Output of a DFT surrogate for known or invented materials.

[an ML model of a dielectric-dependent hybrid + spin-orbit coupling] LaAl0.5Lu0.5O3/KTa0.75Nb0.25O3 grown on PbSnO3(001) (remark: this method failed a lab check): valence band offset ΔEv (positive if lower in KTa0.75Nb0.25O3) = 0.0 eV
[ML-DFT-r2SCAN] Sr3TeO4I2 in Amm2: electron band mass = 1.0 m_0
[ML-HSE06 + spin-orbit coupling] In0.5Ga0.5As/AlAs0.4375P0.5625 on GaAs0.0625P0.9375(001) (remark: this method failed a lab check): conduction band offset ΔEc (positive if lower in In0.5Ga0.5As) = 0.0 eV
[ML-DFT-r2SCAN] Tl2Pt3SnO6 in P-3m1: static relative permittivity = 13
[ML-r²SCAN+rVV10 with HSE06 band edges] Ni(111) on CaTiO3(001) (orthorhombic perovskite structure): Ec − EF at the interface = 0.3 eV
[ML-DFT-r2SCAN] Cr in Im-3m, dilute Fe dopant: solution enthalpy referenced to the pure solute element = 0.6 eV
[ML-DFT-r2SCAN] WTa2Os in Cmcm, (010) slab: surface energy per unit area = 3.2 J/m^2
[ML-DFT-r2SCAN] LuHf2Ti4S10 in I4_1/amd, (001) slab: surface energy per unit area = 0.6 J/m^2
[ML-DFT-HSE06] Cs2GeF6 in P-3m1, V_Cs defect (remark: further charges may be stable): acceptor ionization energy (0/-1) = 1.6 eV
[an ML model of a dielectric-dependent hybrid + spin-orbit coupling] β-AlIn0.25Ga0.75O3/β-Al0.25In0.5Ga1.25O3 grown on β-Al0.75In0.25GaO3(001) (remark: this method failed a lab check): conduction band offset ΔEc (positive if lower in β-AlIn0.25Ga0.75O3) = -0.7 eV
[ML-DFT-r2SCAN] Cu2HfSi in Cmcm: electrical resistivity at 300 K = 26 uOhm cm
[ML-DFT-r2SCAN] amorphous SiO2/HfO2 with an oxide layer of 75% Lu and 25% Ta (remark: a learned potential made the glass; this method failed a lab check; the HfO2 is largely crystalline): threshold voltage shift = -0.14 V